ML-HSE06 + spin-orbit coupling gives In0.125Ga0.875As/AlAs on In0.9375Ga0.0625P(110) (remark: this method failed a lab check) a valence band offset (In0.125Ga0.875As relative to AlAs) of 0.53 eV.

ML-r2SCAN meta-GGA predicts that Mo3W2Mn4 (P-3m1) has a compression modulus of 175 GPa.

ML-r2SCAN+rVV10 gives tetragonal CuAu(001) on top of cubic YP(100) (remark: this method failed a lab check) a separation work of 2.22 J/m2.

ML-r2SCAN+rVV10 with HSE06 band edges gives Cu(111) bonded to BaSO4(001) a Schottky barrier Φn of 4.18 eV.